Task: estimate the ML-r²SCAN result for GdSmTeO6 in P312 (remark: 4f levels left out).
Answer: predicted E_gap 3.84 eV

Q: What does ML-r²SCAN give for Sn7Zr6Ca2K6S24 in C2/m?
A: The predicted E_gap is 1.14 eV.

Q: What does ML-r²SCAN give for Ga3B20N16 in P1?
A: The predicted E_gap is 0.00 eV.

Task: estimate the ML-r²SCAN result for Cu19As2 in P-3.
Answer: predicted E_gap 0.00 eV